Estimates for ideal, clean interfaces

Ca(111)/B-terminated aluminium diboride-type ScB2(11−21); ML-r²SCAN+rVV10 (remark: this method has passed no lab check, and failed one on pairs that react); interfacial work of separation 2.64 J/m2